These calculated values have been blurred a little, so none is exact

formula	space group	case	theory	remark	result
o-HfO2	Pca21	nearest-neighbour configuration of the Sr-on-Hf substitution and substitutional C on the O site	approximate HSE06	-	binding energy of the pair in charge state -3 -0.73 eV
4H-carborundum	No. 186	defect pair of P on the Si site and vanadium on the Si site	approximate HSE06	-	transition level above valence band (+2/+1) 0.45 eV
α-Al2O3	-	C on O's site next to Ti on Al's site	approximate HSE06	C_O–Ti_Al(+5) may not be converged; C_O–Ti_Al(+4) may not be converged	transition level above valence band (+5/+4) 1.08 eV
wurtzite GaN	P63mc	Fe_Ga-Ga_i pair	approximate HSE06	Fe_Ga–Ga_i(+2) has rearranged away from the named sites	binding energy (attraction positive) for Fe_Ga(0) + Ga_i(+2) → Fe_Ga–Ga_i(+2) 3.16 eV
monoclinic ZrO2	-	calcium substituting for zirconium next to magnesium substituting for zirconium	approximate HSE06	-	Fermi-level-dependent binding energy at the conduction band's bottom -0.37 eV